Learned estimates of DFT results for known or invented materials:

La10Bi8O27 (space group P1) was studied in ML-DFT-r2SCAN, where its electronic part of the relative permittivity (εel) equals 4.62.